Estimates for ideal, clean interfaces

Zn(0001) deposited on ReO₃(110) was studied in surrogate r²SCAN+rVV10 (remark: this method has passed no lab check, and failed one on pairs that react), where its work of separation equals 0.6 J/m².
Within surrogate r²SCAN+rVV10, P-31c Ti3O(0001) on C2/c Pd5B2(201) is found to have a work of separation of 4.8 J/m².
a trigonal PtSe₂(0001)/cubic MgPd(111) junction was studied in surrogate r²SCAN+rVV10, where its work of separation equals 1.3 J/m².
Within surrogate r²SCAN+rVV10, an orthorhombic SrCaSi(001)/hexagonal BaAgSb(11-20) junction is found to have a work of separation of 1 J/m².
P42/mnm IrO2(110) on Pm-3m TmTl(111) was studied in surrogate r²SCAN+rVV10, where its work of separation equals 4.2 J/m².
a cubic LiZn(100)/tetragonal Hf₂Si(001) junction was studied in surrogate r²SCAN+rVV10, where its work of separation equals 2.7 J/m².
a tetragonal Hf₃Te₂(001)/hexagonal NiSb(10-10) junction was studied in surrogate r²SCAN+rVV10, where its work of separation equals 0.4 J/m².
Within surrogate r²SCAN+rVV10, a tetragonal Fe₂B(001)/cubic Rb₂TeCl₆(100) junction (remark: this method failed a lab check: work of separation) is found to have a work of separation of 0.4 J/m².
a tetragonal NbP(101)/trigonal Er₂O₂Se(0001) junction was studied in surrogate r²SCAN+rVV10 (remark: this method failed a lab check: work of separation), where its work of separation equals 1.4 J/m².
an orthorhombic Zr₂Se(010)/hexagonal LaZn₅(10-10) junction was studied in surrogate r²SCAN+rVV10, where its work of separation equals 2.5 J/m².
an orthorhombic SnS(100)/trigonal Er₂O₂Se(0001) junction was studied in surrogate r²SCAN+rVV10, where its work of separation equals 0.4 J/m².
a L12 VIr₃(100)/cubic BaO(100) junction was studied in surrogate r²SCAN+rVV10 (remark: this method failed a lab check: work of separation), where its work of separation equals 2.1 J/m².
Within surrogate r²SCAN+rVV10, P4/mmm Ba2Nb5O9(001) on Fm-3m SnF3(100) (remark: this method failed a lab check: work of separation) is found to have a work of separation of 2.4 J/m².
Within surrogate r²SCAN+rVV10, a monoclinic CuAl(001)/rhombohedral NaTmS₂(10-14) junction (remark: this method failed a lab check: work of separation) is found to have a work of separation of 1.3 J/m².
Within surrogate r²SCAN+rVV10, a hexagonal CuS(0001)/C15 YNi₂(111) junction is found to have a work of separation of 3.2 J/m².
P6322 Ni3N(0001) on P4/mmm CuAu(110) was studied in surrogate r²SCAN+rVV10, where its work of separation equals 3.6 J/m².
Fd-3m NdPt2(100) on Pm-3m TiTc(100) was studied in surrogate r²SCAN+rVV10, where its work of separation equals 4.1 J/m².
Within surrogate r²SCAN+rVV10, an orthorhombic BaTiO₃(100)/cubic ZnGa₂O₄(100) junction is found to have a work of separation of 2 J/m².
Fd-3m LaPt2(100) on P63/mmc WB2(0001) was studied in surrogate r²SCAN+rVV10, where its work of separation equals 3.7 J/m².
Within surrogate r²SCAN+rVV10, a hexagonal NbN(10-10)/pyrite-type RuSe₂(100) junction (remark: this method failed a lab check: work of separation) is found to have a work of separation of 0.8 J/m².
Within surrogate r²SCAN+rVV10, Pnma YAlO3(100) on F-43m ZnS(110) is found to have a work of separation of 1.5 J/m².
P63/mmc PtSn(10-10) on P4/mmm MnPt(110) was studied in surrogate r²SCAN+rVV10, where its work of separation equals 2.4 J/m².
P63/mmc Tb(0001) on R-3m RbNdSe2(10-14) was studied in surrogate r²SCAN+rVV10 (remark: this method failed a lab check: work of separation), where its work of separation equals 1.2 J/m².
Within surrogate r²SCAN+rVV10, a L12 Ni₃Si(111)/trigonal PtSe₂(0001) junction is found to have a work of separation of 1.4 J/m².